# ML estimates for materials that may not exist (not simulated directly)

When a (201)-oriented surface of InNaO4Sn (Pnma, #62) is calculated with ML-r²SCAN, the ionization energy is 5.9 eV.

We ran ML-r2SCAN+U+rVV10 on a (101)-oriented surface of CoO2Zn (P2_1/m, #11) and found that its ionization energy is 4.9 eV.

When the (211) surface of Fr2KAgF6 (Fm-3m) is calculated with ML-r²SCAN, the ionization energy is 6.3 eV.

When a (100)-oriented surface of copper(II) chromate (P-1, #2) is calculated with ML-r2SCAN+U+rVV10, the ionization energy is 7.9 eV.

When a (10-10)-oriented surface of beryllium oxide (P6_3mc, #186) is calculated with ML-r2SCAN+rVV10, the ionization energy is 7.4 eV.

When the (101) surface of KLa(CN2)2 (I422) is calculated with ML-r²SCAN, the ionization energy is 4.7 eV.

We ran ML-r²SCAN on the (100) surface of NaInP2S6 (Fdd2) and found that its ionization energy is 6.3 eV.

We ran ML-r²SCAN on a (100)-oriented surface of BaCaO6Ti2 (Amm2, #38) and found that its ionization energy is 4.6 eV.

When a (301)-oriented surface of BaF6Zn2 (P4_2/mnm, #136) is calculated with ML-r²SCAN, the ionization energy is 7.5 eV.

When a (111)-oriented surface of S4SnSr3 (Pm-3m, #221) is calculated with ML-r2SCAN+rVV10, the ionization energy is 4.0 eV.

When the (210) surface of Zn5Te4S (I-4) is calculated with ML-r2SCAN+rVV10, the ionization energy is 5.6 eV.

When a (01-12)-oriented surface of N2O6Zn3Zr3 (R-3m, #166) is calculated with ML-r²SCAN, the ionization energy is 5.2 eV.

We ran ML-r2SCAN+rVV10 on a (103)-oriented surface of B15Cu16GaSe32 (I-4, #82) and found that its ionization energy is 5.1 eV.

When a (001)-oriented surface of B8P8Si15Ti (C2, #5) is calculated with ML-r²SCAN, the ionization energy is 4.9 eV.

When a (001)-oriented surface of H4Rb2Zn (Pnma, #62) is calculated with ML-r²SCAN, the ionization energy is 4.3 eV.

We ran ML-r2SCAN+rVV10 on a (12-32)-oriented surface of Ag3Se3Y (R-3, #148) and found that its ionization energy is 5.4 eV.

When the (01-1) surface of MgAl2Ge2O8 (P-1) is calculated with ML-r²SCAN, the ionization energy is 7.6 eV.

We ran ML-r²SCAN on a (1-10)-oriented surface of Cs2I3O18Pb2Pt2Rb (P-1, #2) and found that its ionization energy is 5.0 eV.

When a (100)-oriented surface of Ba2O5Ru (I4mm, #107) is calculated with ML-r²SCAN, the ionization energy is 4.3 eV.

We ran ML-r2SCAN+U+rVV10 on a (10-2)-oriented surface of Cu3O6Y2 (P-1, #2) and found that its ionization energy is 5.2 eV.

We ran ML-r²SCAN on a (010)-oriented surface of AsS6Sc5 (P1, #1) and found that its ionization energy is 5.3 eV.

When the (001) surface of Rb9SrMg2Ag9Bi8 (P-1) is calculated with ML-r²SCAN, the ionization energy is 2.4 eV.

When a (310)-oriented surface of Ba4LaS4Sb (I4/m, #87) is calculated with ML-r²SCAN, the ionization energy is 3.2 eV.

We ran ML-r2SCAN+U on a (111)-oriented surface of Mo2O11V3 (C2, #5) and found that its ionization energy is 6.0 eV.

We ran ML-r²SCAN on the (201) surface of Ra2Pb3O8 (C2/m) and found that its ionization energy is 5.6 eV.

When a (111)-oriented surface of distrontium silicide (Fm-3m, #225) is calculated with ML-r²SCAN, the ionization energy is 2.4 eV.

When a (201)-oriented surface of KNb4O14RbY2 (Cmcm, #63) is calculated with ML-r²SCAN, the ionization energy is 5.9 eV.

When a (100)-oriented surface of BaBe3O7Zn3 (P2_1/c, #14) is calculated with ML-r²SCAN, the ionization energy is 5.0 eV.

We ran ML-r²SCAN on a (110)-oriented surface of CoNiO4Sc (Imma, #74) and found that its ionization energy is 4.5 eV.

When the (0001) surface of BaZrF6 (R-3m) is calculated with ML-r²SCAN, the ionization energy is 9.0 eV.

We ran ML-r2SCAN+rVV10 on the (100) surface of Ba2CaP2 (Cmc21) and found that its ionization energy is 3.3 eV.

When the (11-22) surface of Al2GeSiTe2 (P-3m1) is calculated with ML-r²SCAN, the ionization energy is 5.0 eV.